Estimates from a network trained on simulations for real and hypothetical materials (not simulated directly).

When an iron substitutional on beryllium in BeCN₂ in I4̄m2, no. 119 is calculated with ML-HSE06 (remark: further charges may be stable), the (+/0) CTL above the VBM is 0.8 eV.
We ran ML-r2SCAN on Ti with Cl in solid solution (500 K) and found that its GB segregation free energy is -0.4 eV.
When RbScHf₃N₅ in R3m, no. 160 is calculated with ML-r2SCAN, the shear modulus G is 108 GPa.
When Be₂AsN₃ in Pm, no. 6 is calculated with ML-HSE06, the estimated band gap E_g is 4.5 eV.
We ran ML-r2SCAN on the (11-23) surface of Ti3MoC4 in R-3m and found that its surface energy is 2.0 J/m2.
When MgDy2CuO5 in Pnma is calculated with ML-r2SCAN, the hole effective mass is 11 m_e.
We ran ML-r2SCAN on the (110) face of ZnBeO₂ in I4̄2d, no. 122 (from the bulk band edges) and found that its valence band maximum below the vacuum level is 6.7 eV.
We ran ML-r2SCAN on Sc₃SbAs in P4/nmm, no. 129 and found that its shear modulus G is 47 GPa.
We ran ML-r2SCAN+rVV10 on Ge₄As₃ in R3̄m, no. 166 and found that its shear modulus G is 40 GPa.
When KNbO₃/SrHfO₃ (substrate: BaSn₀.₅Ge₀.₅O₃(001)) is calculated with an ML model of a dielectric-dependent hybrid + spin-orbit coupling (remark: this method failed a lab check), the valence band offset of KNbO₃ with respect to SrHfO₃ is 0.5 eV.
When the (112̄) face of TiWN₃ in P2/m, no. 10 is calculated with ML-RPBE, the adsorption energy of OH calculated with the RPBE functional is -0.4 eV.
We ran ML-r2SCAN+D4 on MgBe3Te4 in P-43m and found that its enthalpy of formation is -0.5 eV per atom.
When Mg₂PdO₄ in Pbam, no. 55 is calculated with ML-r2SCAN, the bulk elastic modulus is 158 GPa.
We ran ML-r2SCAN on PdMg₅ in I222, no. 23 and found that its bulk elastic modulus is 53 GPa.
We ran ML-r2SCAN+U on Rb4Cu3AgW4Cl24 in Cm and found that its CBM effective mass is 7 m_e.
We ran ML-r2SCAN on non-crystalline Al-Si-La-Sr-O (cation ratio Al:Si:La:Sr = 41:32:15:12) (remark: a learned potential made the glass) and found that its estimated energy gap including band tails is 4.3 eV.